Ce2Ir7 (C2/c); ML-r2SCAN; phonon-limited resistivity at 300 K 133 μΩ cm
Sc₆Se₂S (P2₁/c, monoclinic); ML-r2SCAN; phonon-limited resistivity at 300 K 185 μΩ cm
Nb₃AlO (Cmcm, orthorhombic); ML-r2SCAN; phonon-limited resistivity at 300 K 45 μΩ cm
LaPt5 (P6/mmm); ML-r2SCAN; phonon-limited resistivity at 300 K 24 μΩ cm
Ga₃TaC₃ (Cmcm, orthorhombic); ML-PBEsol; phonon-limited resistivity at 300 K 38 μΩ cm
DyIn₂GaCu (R3m, rhombohedral); ML-PBEsol; phonon-limited resistivity at 300 K 16 μΩ cm
LuNi₅Sn (Pnma, orthorhombic); ML-PBEsol + spin-orbit coupling; phonon-limited resistivity at 300 K 38 μΩ cm
Zr5GaSn2Ge (P21/m); ML-r2SCAN; phonon-limited resistivity at 300 K 54 μΩ cm
V₂ZnC (R3m, rhombohedral); ML-r2SCAN; phonon-limited resistivity at 300 K 48 μΩ cm
Hf₃ScCuNi₁₀Ir (Pm, monoclinic); ML-r2SCAN; phonon-limited resistivity at 300 K 32 μΩ cm
NiMo (Pa-3); ML-r2SCAN; phonon-limited resistivity at 300 K 31 μΩ cm
SrYScHf₂N₅ (P6₃mc, hexagonal); ML-r2SCAN; phonon-limited resistivity at 300 K 29 μΩ cm
MgIn₃ (Pm3̄m, cubic); ML-r2SCAN; phonon-limited resistivity at 300 K 8 μΩ cm
Sc₃AuZn₂ (P3̄m1, trigonal); ML-r2SCAN; phonon-limited resistivity at 300 K 42 μΩ cm
La₂ZnPtPb (Cm, monoclinic); ML-r2SCAN; phonon-limited resistivity at 300 K 99 μΩ cm
CuPdS2 (P42/mmc); ML-PBEsol; phonon-limited resistivity at 300 K 44 μΩ cm
ScAg₄Al₂ (I4/mmm, tetragonal); ML-r2SCAN; phonon-limited resistivity at 300 K 18 μΩ cm
BaTi6Si3Hg2Mo (I4mm); ML-r2SCAN; phonon-limited resistivity at 300 K 56 μΩ cm
YPdMg (Pnma, orthorhombic); ML-PBEsol; phonon-limited resistivity at 300 K 29 μΩ cm
TbAgGeH₂ (P4̄m2, tetragonal); ML-r2SCAN; phonon-limited resistivity at 300 K 19 μΩ cm
Ca₂Tb₃Te₆ (C2/m, monoclinic); ML-r2SCAN; phonon-limited resistivity at 300 K 38 μΩ cm
PdAgTl (P6₃/mmc, hexagonal); ML-r2SCAN; phonon-limited resistivity at 300 K 9 μΩ cm
Co₃Pt₁₃ (P4̄n2, tetragonal); ML-r2SCAN; phonon-limited resistivity at 300 K 16 μΩ cm
Mn3Al2Ge (Cmmm); ML-r2SCAN; phonon-limited resistivity at 300 K 28 μΩ cm